Machine-learning estimates, not calculations

| formula | method | remark | W_sep [J/m^2] |
|---|---|---|---|
| LaRh2(110) (Fd-3m)/GdAlO3(001) (Pnma) | ML-predicted r2SCAN+rVV10 | this method failed a lab check: work of separation | 1.94 |
| Pm-3m ScAl3(100) on Pm-3m SrTiO3(100) | ML-predicted r2SCAN+rVV10 | this method failed a lab check: work of separation | 2.24 |
| CoSi(110) (P213)/AgInSe2(101) (I-42d) | ML-predicted r2SCAN+rVV10 | this method failed a lab check: work of separation | 1.23 |
| MoN(10-11) (P63mc)/Sr3As4(010) (Fdd2) | ML-predicted r2SCAN+rVV10 | this method failed a lab check: work of separation | 1.75 |
| Ti3B4(001) (Immm)/IrSi(101) (Pnma) | ML-predicted r2SCAN+rVV10 | - | 3.85 |
| CsCl(100) (Pm-3m)/AgGaS2(101) (I-42d) | ML-predicted r2SCAN+rVV10 | - | 0.65 |
| TaC(100) (Fm-3m)/YPtSb(110) (F-43m) | ML-predicted r2SCAN+rVV10 | this method failed a lab check: work of separation | 1.59 |
| P4/mmm CoPt(100) on P63mc ZnO(11-20) | ML-predicted r2SCAN+rVV10 | this method failed a lab check: work of separation | 1.72 |
| TmTl(110) (Pm-3m)/MgTe2O5(001) (Pbcn) | ML-predicted r2SCAN+rVV10 | this method failed a lab check: work of separation | 2.29 |
| VB(111) (Cmcm)/V2AlC(0001) (P63/mmc) | ML-predicted r2SCAN+rVV10 | - | 5.81 |
| Al(111) (Fm-3m)/NiAl(110) (Pm-3m) | ML-predicted r2SCAN+rVV10 | - | 2.53 |
| TiN(100) (Fm-3m)/SrGa4O7(100) (C2/c) | ML-predicted r2SCAN+rVV10 | this method failed a lab check: work of separation | 2.11 |
| Pm-3m HoRh(100) on Pnma Nb2C(100) | ML-predicted r2SCAN+rVV10 | - | 4.37 |
| I41/amd Sn(100) on I41/amd ThCl4(101) | ML-predicted r2SCAN+rVV10 | this method failed a lab check: work of separation | 0.22 |
| Fm-3m DyH2(111) on R3m MoS2(0001) | ML-predicted r2SCAN+rVV10 | this method failed a lab check: work of separation | 1.06 |
| Mg(0001) on scheelite-structured CaWO4(001) | ML-predicted r2SCAN+rVV10 | this method failed a lab check: a work of adhesion's change between two substrates | 0.52 |
| ZrMo2(100) (Fd-3m)/Pd2Ge(10-10) (P-62m) | ML-predicted r2SCAN+rVV10 | - | 4.31 |
| MnAl(001) (P4/mmm)/LiPb(10-11) (R-3m) | ML-predicted r2SCAN+rVV10 | - | 1.9 |
| K2Se3(010) (Cmc21)/KMgF3(100) (Pm-3m) | ML-predicted r2SCAN+rVV10 | - | 0.57 |
| Sr2Ru3O10(10-1) (C2/m)/ZrAl3(001) (I4/mmm) | ML-predicted r2SCAN+rVV10 | - | 4.67 |
| TlCl(110) (Pm-3m)/KSmS2(10-14) (R-3m) | ML-predicted r2SCAN+rVV10 | - | 0.49 |
| Ba2CaWO6(101) (I4/m)/CuInSe2(103) (I-42d) | ML-predicted r2SCAN+rVV10 | - | 1.15 |
| Cr3C(001) (Pnma)/Hf(10-10) (P63/mmc) | ML-predicted r2SCAN+rVV10 | - | 5.81 |
| Fm-3m LaSe(100) on Pnma LaBO3(100) | ML-predicted r2SCAN+rVV10 | this method failed a lab check: work of separation | 1 |